Machine-learning estimates, not calculations

According to ML-predicted HSE06, Li on B's site next to interstitial O in bulk hexagonal BN (remark: shallow levels aren't counted) has a +1/0 thermodynamic level (from VBM) of 0.86 eV.